Surrogate-model predictions

1. 4H-SiC (P63mc), Ag_C-Fe_Si pair: surrogate HSE06 binding energy (positive if they attract) (between neutral defects) 2 eV
2. polar orthorhombic HfO2, nearest-neighbor pair of a H atom at an interstitial site and an In atom occupying a Hf site: estimated HSE06 (remark: shallow levels aren't counted) distance of the +1/0 level below the conduction band 5.65 eV
3. InGaZnO4 (P2/m), one F atom in place of a host O atom and the Ge_Ga substitutional defect on neighbouring sites, an ordered alloy: ML-HSE06 neutral-state association energy -0.6 eV
4. monoclinic ZrO2, Cu on Zr's site next to interstitial H: ML-predicted HSE06 (remark: shallow levels aren't counted) thermodynamic +2/+1 level above the valence band 0.22 eV
5. wurtzite GaN, Ga vacancy with a vacancy left by a missing Ga atom as its nearest neighbour: ML-estimated HSE06 binding energy (positive if they attract) (v_Ga(+1) + v_Ga(+1) → v_Ga–v_Ga(+2)) 0.63 eV
6. alpha-quartz SiO2 (P3221), Ag-on-Si substitution next to one C atom in place of a host O atom: ML-HSE06 binding energy for Ag_Si(-2) + C_O(0) → Ag_Si–C_O(-2) 2.48 eV
7. alpha-aluminium oxide (R$\bar{3}$c, rhombohedral), complex of a Mo dopant on an Al site and interstitial vanadium: ML-estimated HSE06 pairing energy (neutral defects, energy released on pairing) 2.15 eV
8. quartz-type GeO2, nearest-neighbour configuration of a vacant Ge site and Be at a site normally held by Ge: ML-HSE06 (remark: shallow levels aren't counted) position of the +1/0 level above the VBM 0.79 eV